Properties predicted by machine learning for materials that may not exist:

With ML-r2SCAN and r2SCAN+rVV10, we obtain for monoclinic ordered In$_{0.75}$Ga$_{2.25}$BiB$_2$O$_9$ (space group #14) an electronic permittivity of 4.0. Calculations on monoclinic GdScCl$_3$ (space group #12) with ML-DFT (r2SCAN) yield an electronic permittivity by r2SCAN of 7.2. With ML-DFT (r2SCAN), we obtain for tetragonal magnesium fluoride (MgF$_2$) (space group #122) an electronic permittivity of 1.9. Calculations on monoclinic Sn$_4$SiS$_6$ (space group #9) with ML-DFT (r2SCAN) yield an electronic permittivity by r2SCAN of 8. Calculations on K2PbTe2 (space group P21/c) with ML-DFT (r2SCAN) yield an electronic permittivity of 5.9. Calculations on cubic magnesium selenide (MgSe) (space group #216) with ML-DFT (r2SCAN) yield an electronic permittivity by r2SCAN of 4.2. With ML-r2SCANh, we obtain for LaGdO2Te (space group I4mm) an electronic permittivity of 6.1. Calculations on trigonal Sr$_5$Nb$_4$O$_{15}$ (space group #164) with ML-HSEsol yield an electronic permittivity of 4.3. Calculations on hexagonal terbium(III) hydroxide (Tb(OH)$_3$) (space group #176) with ML-DFT (r2SCAN) yield an electronic permittivity of 3.2. With ML-DFT (r2SCAN), we obtain for EuCN2 (space group Pnma) an electronic permittivity by r2SCAN of 4.5. With ML-DFT (r2SCAN), we obtain for trigonal MgS$_2$O$_6$Cl$_2$ (space group #147) an electronic permittivity of 2.4. With ML-HSE06, on the structure from r2SCAN+U, we obtain for rhombohedral La$_2$CoGeO$_6$ (space group #148) an electronic permittivity of 4.5. With ML-DFT (r2SCAN), we obtain for orthorhombic RaNb$_2$O$_6$ (space group #20) an electronic permittivity by r2SCAN of 4.8. With ML-PBEsol+U, we obtain for monoclinic Cu$_5$MnF$_{12}$ (space group #12) an electronic permittivity of 3.2. Calculations on Ag2BeSiS4 (space group I-4) with ML-HSEsol yield an electronic permittivity of 5.6. Calculations on rhombohedral Ba$_3$SrTa$_2$O$_9$ (space group #160) with ML-hybrid DFT (HSE06) yield an electronic permittivity of 3.8.